Surrogate-model predictions

Compound	Theory	Remark	Work of separation [J/m²]
C2/m Ga4GeO8(001) on Fm-3m Rb2SnCl6(110)	ML-predicted r2SCAN+rVV10	-	0.32
strontium(111)/molybdenum mononitride (10−11) stack	ML-predicted r2SCAN+rVV10	this method has passed no lab check, and failed one on pairs that react	2.27
cubic SrTl(111) on a β-TeO3(01-12) substrate	ML-predicted r2SCAN+rVV10	this method failed a lab check: work of separation	4.23
cubic niobium-tin(111) on a trigonal magnesium chloride (0001) substrate	ML-predicted r2SCAN+rVV10	this method failed a lab check: work of separation	0.35
P63/mmc Ti2InN(0001) on P6322 BaAl2O4(0001)	ML-predicted r2SCAN+rVV10	this method failed a lab check: work of separation	2.5
tetragonal Sr4As2O(101) on an orthorhombic lead(II) oxide (100) substrate	ML-predicted r2SCAN+rVV10	-	0.56
P63/mmc Ti(10-11) on Pnma SrCO3(001)	ML-predicted r2SCAN+rVV10	this method failed a lab check: work of separation	1.59
hexagonal LiPd(10-11) on a tetragonal gold(I) iodide (001) substrate	ML-predicted r2SCAN+rVV10	this method failed a lab check: work of separation	1.14
hexagonal Ta2GaC(0001) on a cubic Laves phase ZrW2(111) substrate	ML-predicted r2SCAN+rVV10	-	6.59
cubic iron rhodium (110) on an orthorhombic silver copper sulfide (110) substrate	ML-predicted r2SCAN+rVV10	this method failed a lab check: work of separation	2.21
tetragonal tantalum tetratelluride (100) on an orthorhombic V3B4(001) substrate	ML-predicted r2SCAN+rVV10	-	2.18
tetragonal niobium tetratelluride (100) on a hexagonal technetium(0001) substrate	ML-predicted r2SCAN+rVV10	-	1.66
P63/mmc Ti(0001) on R-3m RbLaS2(10-14)	ML-predicted r2SCAN+rVV10	this method failed a lab check: work of separation	1.42
A15 Nb3Au(100) on a hexagonal BaAg5(11-21) substrate	ML-predicted r2SCAN+rVV10	-	2.73
cubic YbHg(100) on a tetragonal silver hexafluorotantalate (110) substrate	ML-predicted r2SCAN+rVV10	this method failed a lab check: work of separation	2.19
Fm-3m Co2MnSi(110) on C2/c BiO2(100)	ML-predicted r2SCAN+rVV10	this method failed a lab check: work of separation	0.99
Ir(001) on C(111) (diamond structure)	ML-predicted r2SCAN+rVV10	this method failed its lab check	2.86
fcc gold(110) on a pyrochlore bismuth iridate (110) substrate	ML-predicted r2SCAN+rVV10	-	1.58
cubic iridium(100) on an orthorhombic Ca2Ga2O5(110) substrate	ML-predicted r2SCAN+rVV10	this method failed a lab check: work of separation	1.45
Pm-3m TmAu(100) on Fm-3m Mg2Sn(110)	ML-predicted r2SCAN+rVV10	this method failed a lab check: work of separation	1.88
tetragonal trinickel phosphide (100) on a cubic ytterbium(100) substrate	ML-predicted r2SCAN+rVV10	-	2.85
scheelite-type hafnium germanate (001) on a tetragonal zirconia(100) substrate	ML-predicted r2SCAN+rVV10	-	2.5
CsCl-type LiTl(110) on a MoSi2-type TaNi2(001) substrate	ML-predicted r2SCAN+rVV10	-	2.64
cubic rhodium silicide (110) on a monoclinic zirconium trisulfide (001) substrate	ML-predicted r2SCAN+rVV10	this method failed a lab check: work of separation	0.88
CuZn(110)/C-terminated tungsten carbide (0001) stack	ML-predicted r2SCAN+rVV10	this method has passed no lab check, and failed one on pairs that react	4.02
tetragonal pentamolybdenum trisilicide (101) on a tetragonal Hf2Ge(112) substrate	ML-predicted r2SCAN+rVV10	-	4.25
tetragonal CuAu(001) on a rutile ruthenium dioxide (110) substrate	ML-predicted r2SCAN+rVV10	-	2.46
hexagonal cadmium(0001) on an orthorhombic dicalcium germanide (011) substrate	ML-predicted r2SCAN+rVV10	this method failed a lab check: work of separation	1.14
orthorhombic CaAg(001) on a trigonal GST(0001) substrate	ML-predicted r2SCAN+rVV10	this method failed a lab check: work of separation	1.45
tetragonal tungsten monoboride (112) on a MoSi2-type OsAl2(001) substrate	ML-predicted r2SCAN+rVV10	this method failed a lab check: work of separation	3.7
cubic BaMoO3(100) on a hexagonal copper scandium oxide (11-20) substrate	ML-predicted r2SCAN+rVV10	this method failed a lab check: work of separation	1.53
Fd-3m ScNi2(111) on C2/m In2Si2O7(010)	ML-predicted r2SCAN+rVV10	this method failed a lab check: work of separation	3.26